A fitted model's guesses for possibly hypothetical materials:

Within ML-r2SCAN, ErLuGa$_2$Co$_8$ in P3m1 is found to have a shear modulus of 41.0 GPa.
a-As$_{23}$Sb$_{29}$Te$_{48}$ was studied in ML-r2SCAN (remark: a learned potential made the glass), where its DC dielectric constant equals 39.0.
Within ML-r2SCAN+rVV10, a-Hf$_5$C$_{86}$H$_9$ (2.085 g/cm3) (remark: a learned potential made the glass) is found to have a ΔE$_f$ of 0.40 eV per atom.
Ca$_7$Mn$_{28}$Ni$_2$N$_{36}$ in P4/mmm was studied in ML-r2SCAN, where its E$_{form}$ equals -0.68 eV per atom.
Within ML-r2SCAN, crystalline BaZrN$_2$/a-Al$_2$O$_3$, with 4.5 interfacial O atoms per nm² (remark: a learned potential made the glass; this method failed a lab check) is found to have an effective workfunction Φ$_{eff}$ of 3.94 eV.
Within ML-r2SCAN+rVV10 with HSE06 band edges, the K$_3$AuO(110) [Pm-3m]/MgGeAs$_2$(110) [I-42d] interface is found to have a valence band offset ΔE$_v$ (positive if lower in the substrate) of 0.40 eV.
Os-doped Au at 750 K was studied in ML-r2SCAN, where its segregation free energy at grain boundaries (ΔF$_{seg}$) equals -0.10 eV.
SrYRuO$_6$ in P312 was studied in ML-r2SCAN, where its average electron effective mass equals 4.4 m_e.
Within ML-r2SCAN+rVV10 with HSE06 band edges, monolayer GeS on a TaS$_2$ electrode (remark: this method failed a lab check) is found to have a φ$_{Bn}$ of 2.23 eV.
Within ML-r2SCAN, a neutral vacancy on the palladium sublattice in Pr$_2$Pd$_2$Cd in P4/mbm (Pd-rich growth conditions) is found to have a formation enthalpy of 1.62 eV.
a (01-12)-oriented Sr$_2$AgO$_2$Cl surface in R-3m was studied in ML-r2SCAN, where its ionization energy equals 4.75 eV.
a film of Pd(111) on LiAlO$_2$(100) was studied in ML-r2SCAN+rVV10 with HSE06 band edges, where its φ$_{Bn}$ equals 2.93 eV.
largely disordered Be3Pt on amorphous ZrO2 with 2 O/nm² between them was studied in ML-r2SCAN (remark: a learned potential made the glass; this method failed a lab check), where its effective workfunction Φ$_{eff}$ equals 3.77 eV.
ScPt3 on N-terminated diamond(110) was studied in ML-r2SCAN, where its specific interface energy γ$_i$ equals 5.07 J/m2.
Within ML-r2SCAN, Y$_5$Mg$_2$Fe$_2$ in Cmce is found to have a bare plasma frequency ω$_{pl}$ of 1.97 eV.
Within ML-r2SCAN+rVV10, a-(TiO$_2$)$_{0.765}$(Lu$_2$O$_3$)$_{0.235}$ (remark: a learned potential made the glass) is found to have a ΔE$_f$ of -3.52 eV per atom.
amorphous La51Hf39Zr10 oxynitride with 17% N was studied in ML-r2SCAN with HSE06's shift (remark: a learned potential made the glass; this method failed a lab check), where its estimated optical band gap E$_g$ from the Tauc plot equals 3.79 eV.
Within ML-r2SCAN+rVV10, La$_3$GaP$_4$ in Pnma is found to have a shear modulus of 39.7 GPa.
monolayer PtSe$_2$ on a Ti(11-20) electrode was studied in ML-r2SCAN+rVV10 with HSE06 band edges (remark: this method failed a lab check), where its φ$_{Bn}$ equals 1.78 eV.
A neutral vacancy on the zinc sublattice in CuZn$_2$InS$_4$ in I-42m (Zn-rich growth conditions) was studied in ML-r2SCAN+rVV10, where its formation enthalpy equals 2.90 eV.
I4/mmm Pa(101) on P63/mmc Ti2AlC(0001) was studied in ML-r2SCAN+rVV10 (remark: this method failed a lab check), where its ideal work of separation equals 3.56 J/m2.
a (151)-oriented ZrInB$_3$ surface in Cmcm was studied in ML-PBEsol, where its surface formation energy equals 1.45 J/m2.
Within ML-r2SCAN, the Ni–W antisite pair in Ti$_2$Ni$_9$W in P4/mmm (charge: 0) is found to have an E$_f$ (close antisite pair) of 0.03 eV.
Within ML-r2SCAN, RbMnTc$_2$O$_8$ in P-3 is found to have an estimated VBM–CBM gap of 0.00 eV.
the β-(Al$_x$Ga$_{1-x}$)$_2$O$_3$ (x = 0.75)/β-AlGaO$_3$ heterojunction (substrate: β-AlIn$_{0.25}$Ga$_{0.75}$O$_3$(−201)) was studied in an ML model of a dielectric-dependent hybrid + spin-orbit coupling (remark: this method failed a lab check), where its valence band offset ΔE$_v$ (positive if lower in the second layer) equals -0.19 eV.
the In$_{0.4375}$Al$_{0.25}$Ga$_{0.3125}$As$_{0.5}$P$_{0.5}$/In$_{0.8125}$Ga$_{0.1875}$As$_{0.5}$P$_{0.5}$ heterojunction (substrate: InP(001)) was studied in ML-HSE06 + spin-orbit coupling (remark: this method failed a lab check), where its conduction band offset ΔE$_c$ (positive if lower in the first layer) equals -0.39 eV.
BaAlON in Pca2$_1$ was studied in ML-r2SCAN, where its static ε$_r$ equals 17.3.
Within ML-r2SCAN+rVV10, P-3m1 SnSe2(0001) on Pm-3m TbMg(100) (remark: this method failed a lab check) is found to have an ideal work of separation of 3.85 J/m2.
Ca on Sc's site in Sc2S3 in Fddd was studied in an ML model of the study of a defect (r2SCAN, against HSE06's band edges) (remark: further charges may be stable), where its energy of formation of the defect with the Fermi energy at the gap centre, in the growth limit that favours it equals 0.73 eV.
Within ML-r2SCAN+rVV10, RbY$_2$AsTe$_2$ in P-3m1 is found to have an E$_{form}$ of -1.69 eV per atom.
Within ML-r2SCAN, quasi-harmonic to first order, Cs2Au in P4/m is found to have a direction-averaged linear expansion coefficient α$_L$(300 K) computed with the r2SCAN functional of 29.6 ppm/°C.
Within ML-r2SCAN+U, Na2Co5Mo4O16I4 in P-1 is found to have an average electron effective mass of 7.3 m_e.